Within ML-r2SCAN+rVV10 with HSE06 band edges, tetragonal Ca4Sb2O(001) on top of cubic ZrO2(110) is found to have a valence offset (film less substrate) of 3.92 eV.